Estimated by a model fitted to DFT

Compound  System  Functional  Binding energy evaluated at the host's own trapped hole's level [eV]
monoclinic HfO2  Mg_Hf-P_O pair  ML-estimated HSE06  1.46